Surrogate-model predictions

With ML-predicted r2SCAN+rVV10, we obtain for tetragonal MoO2(001) on a TiGe2(111) substrate a work of interfacial separation of 1.3 J/m².
With ML-predicted r2SCAN+rVV10, we obtain for Y2BiO2(001) on a ZrOS(110) substrate (remark: this method failed a lab check: work of separation) a work of interfacial separation of 1.8 J/m².
Calculations on ThOTe(001) on an AgInO2(01-12) substrate with ML-predicted r2SCAN+rVV10 yield a work of interfacial separation of 0.5 J/m².
With ML-predicted r2SCAN+rVV10, we obtain for Fd-3m Lu2Ti2O7(100) on P63mc CdS(11-20) a work of interfacial separation of 0.8 J/m².
Calculations on LaSeF(0001) on a RbLuO2(10-14) substrate with ML-predicted r2SCAN+rVV10 yield a work of interfacial separation of 1.2 J/m².
With ML-predicted r2SCAN+rVV10, we obtain for InI(010) on a SiO2(100) (P41212) substrate a work of interfacial separation of 1.4 J/m².
With ML-predicted r2SCAN+rVV10, we obtain for Co2FeAl(100) on an AlInP2(100) [zincblende (110)] substrate (remark: this method failed a lab check: work of separation) a work of interfacial separation of 3 J/m².
With ML-predicted r2SCAN+rVV10, we obtain for MoP2(010) on a HfB2(10-11) substrate a work of interfacial separation of 2.1 J/m².
With ML-predicted r2SCAN+rVV10, we obtain for Hf(0001) bonded to molybdenum disilicide-type WSi2(101) (remark: this method has passed no lab check, and failed one on pairs that react) a work of separation (WoS) of 4.2 J/m².
Calculations on CuTe(001) on a PdTe2(0001) substrate with ML-predicted r2SCAN+rVV10 yield a work of interfacial separation of 0.4 J/m².
With ML-predicted r2SCAN+rVV10, we obtain for Ag(111) on a MgAl2C2(0001) substrate (remark: this method failed a lab check: work of separation) a work of interfacial separation of 1.4 J/m².
Calculations on AlInAs2(100) [zincblende (110)] on a tetragonal BaTiO3(210) substrate with ML-predicted r2SCAN+rVV10 yield a work of interfacial separation of 0.9 J/m².